Learned estimates of DFT results for materials that may not exist

| Formula | Symmetry | Functional | Remark | Result |
|---|---|---|---|---|
| Ta$_2$Sr$_2$GeTeO$_{12}$ | Pna2$_1$ | ML-r²SCAN | - | Fröhlich α (electrons) 3.32 |
| non-crystalline cobalt-silicon-phosphorus (70 at.% Co, 10 at.% Si and 20 at.% P) | - | ML-r²SCAN | a learned potential made the glass | mean nearest-neighbour bond distance 2.468 Å |